Surrogate-model predictions for real and hypothetical materials (not simulated directly)

Calculations on Cd2HgSe3 in Imm2 (evaluated at temperature T = 300 K) with ML-r2SCAN+rVV10 yield a polycrystalline lattice thermal conductivity (100 nm grain size) of 0.73 W/(m K).

With ML-r2SCAN+U, we obtain for Sr2MnAlO5 in Ima2 (at 300 K) a polycrystalline lattice thermal conductivity (100 nm grain size) of 2.56 W/(m K).

With ML-r2SCAN+U, we obtain for Ge2V2O7 in C2/c (at 300 K) a polycrystalline lattice thermal conductivity (100 nm grain size) of 3.75 W/(m K).

Calculations on YMnAsO6 in P312 (evaluated at temperature T = 300 K) with ML-DFT (r2SCAN) yield a polycrystalline lattice thermal conductivity (100 nm grain size) of 9.3 W/(m K).

Calculations on Sr2Zn2AsPTe in Cm (evaluated at temperature T = 300 K) with ML-DFT (r2SCAN) yield a polycrystalline lattice thermal conductivity (100 nm grain size) of 1.38 W/(m K).

Calculations on WNBr3 in P-1 (evaluated at temperature T = 300 K) with ML-DFT (r2SCAN) yield a polycrystalline lattice thermal conductivity (100 nm grain size) of 1.12 W/(m K).

Calculations on CaCuZn30O32 in P4/mmm (evaluated at temperature T = 300 K) with ML-DFT (r2SCAN) yield a polycrystalline lattice thermal conductivity (100 nm grain size) of 5.0 W/(m K).

Calculations on Cs2As2Se6 in Immm (evaluated at temperature T = 300 K) with ML-r2SCAN+rVV10 yield a polycrystalline lattice thermal conductivity (100 nm grain size) of 0.47 W/(m K).

Calculations on PbLa2TeO8 in P-1 (at 300 K) with ML-DFT (r2SCAN) yield a polycrystalline lattice thermal conductivity (100 nm grain size) of 2.78 W/(m K).

Calculations on K2MnSb2O6 in P-3m1 (evaluated at temperature T = 300 K) with ML-DFT (r2SCAN) yield a polycrystalline lattice thermal conductivity (100 nm grain size) of 1.76 W/(m K).

Calculations on Ca3AlN3 in Cmcm (evaluated at temperature T = 300 K) with ML-DFT (r2SCAN) yield a polycrystalline lattice thermal conductivity (100 nm grain size) of 4.26 W/(m K).

Calculations on OsRu7S16 in Pa-3 (evaluated at temperature T = 300 K) with ML-DFT (r2SCAN) yield a polycrystalline lattice thermal conductivity (100 nm grain size) of 9.4 W/(m K).